ML estimates.

When Sb₃Se₂ [R3̄m] is calculated with ML-r²SCAN+rVV10, the plasma frequency is 4.1 eV.
We ran ML-DFT-r2SCAN on Sr₂Cu₃Ag₈SnAu₆ [P4̄m2] and found that its plasma frequency is 4.8 eV.
When PrAl₇V₄IrW₃ [P4̄m2] is calculated with ML-DFT-r2SCAN, the plasma frequency is 2.2 eV.
We ran ML-DFT-r2SCAN on La₂AgPt₅Se₅ [Cmcm] and found that its plasma frequency is 2.3 eV.
When Zn2GaNiBi8 [P2] is calculated with ML-r²SCAN+rVV10, the plasma frequency is 3.8 eV.
When LaAgAu [Pmma] is calculated with ML-DFT-r2SCAN, the plasma frequency is 4.2 eV.
When K₃Al₃Ni₂Pt [R3̄] is calculated with ML-DFT-r2SCAN, the plasma frequency is 2.9 eV.
When PtCuAu₆ [Fm3̄m] is calculated with ML-DFT-r2SCAN, the plasma frequency is 7.0 eV.